ML-DFT-r2SCAN gives a neutral vacant tellurium site in Ge3Te3Pd10 (R32, no. 155) (μ_Te at the Te-rich limit) a formation enthalpy of 1.79 eV. ML-r²SCAN+rVV10 gives amorphous Se-As-Ge-Sb (17 at.% As, 16 at.% Ge and 12 at.% Sb, balance Se) (remark: a learned potential made the glass) a formation energy E_f of -0.13 eV atom⁻¹. ML-DFT-r2SCAN gives Y2Pt3Zn5 (Cmc2_1, no. 36) a ħω_p of 3.65 eV. ML-r²SCAN with HSE06 band edges predicts that C vacancy in SiC (P3m1) (in the growth that favours it most) (remark: further charges may be stable) has a formation energy with the Fermi level at midgap of 3.44 eV.